compound; symmetry; system; method; remark; result
Ba0.7Ta0.3O1.45–InP interface; -; -; ML-r2SCAN with hybrid band edges; "a learned potential made the glass; this method failed a lab check"; electron barrier 2.3 eV
PdGeO4; C2/m; B on Ge's site; ML-r2SCAN+rVV10 with HSE06 band edges; further charges may be stable; transition level above valence band (0/-1) 1.5 eV
tetragonal PaAs2(001)/cubic BAs(110) Schottky contact; -; -; ML-r2SCAN+rVV10 with HSE06 band edges; this method failed a lab check; electron barrier 1.4 eV
Ba2PdCuP2; P-6m2; -; ML-r²SCAN; -; plasma frequency 3.2 eV